Machine-learning estimates, not calculations

- hexagonal silicon carbide [P6_3mc], Ba(i) migration, 4H, doubly positive: surrogate HSE06 hybrid DFT migration barrier 2.29 eV
- cadmium telluride, Hf(i) migration, net charge +4: estimated HSE06 hybrid DFT migration barrier 1.47 eV